Predictions of a model fitted to DFT for known or invented materials:

We ran ML-r²SCAN on amorphous YTiSiOx (Y:Ti:Si = 48:41:11) (remark: a learned potential made the glass) and found that its formation energy is -3.33 eV atom⁻¹.
When Fr2TlYbF6 (Fm-3m) is calculated with ML-r²SCAN, the electron band mass is 40 m_e.
When interstitial Ag in ScSiTe3 (R-3) is calculated with an ML model of the study of a defect (r²SCAN+rVV10, against HSE06's band edges) (remark: further charges may be stable), the ΔE_f of the defect at midgap under optimal growth conditions for its formation is 0.38 eV.
We ran ML-r²SCAN, quasi-harmonic to first order on BaGd2O4 (Pnma, no. 62) and found that its mean linear thermal expansion coefficient at 300 K from r2SCAN is 10.3 ×10⁻⁶ K⁻¹.
We ran ML-r²SCAN+rVV10 on Pm-3m Ba3SnO(111) on R-3 Ba2BiSbO6(10-14) (remark: this method failed a lab check) and found that its work of interfacial separation is 1.89 J/m2.
When Ca–In–Na–Sb glass (31 at.% Ca, 15 at.% In, 15 at.% Na and 39 at.% Sb) is calculated with ML-r²SCAN+rVV10 (remark: a learned potential made the glass), the tensile modulus is 34.8 GPa.
We ran ML-G0W0 with spin-orbit coupling on Ba2WO2N2 (C2/m, no. 12) and found that its predicted bandgap energy is 4.33 eV.
When a film of cubic YZn(100) on trigonal SrZn2As2(0001) is calculated with ML-r²SCAN+rVV10 with HSE06 band edges (remark: this method failed a lab check), the Schottky barrier to the conduction band is 0.45 eV.
When the (10-11) Sr2Ga2BiBRh2 surface (P3m1, no. 156) is calculated with ML-r²SCAN, the E_vac − E_F is 3.38 eV.
When the CuNb–alumina interface is calculated with ML-r²SCAN (remark: a learned potential made the glass), the ideal work of separation with unrelaxed surfaces is 1.45 J/m2.
When amorphous Si87Ba13 oxynitride with 20% N is calculated with ML-r²SCAN+rVV10 (remark: a learned potential made the glass), the density is 2.94 g cm⁻³.
When amorphous In-La-Al-O-N (cation ratio In:La:Al = 61:23:16, N/(N+O) = 0.14) is calculated with ML-r²SCAN+rVV10 (remark: a learned potential made the glass), the formation energy is -2.24 eV atom⁻¹.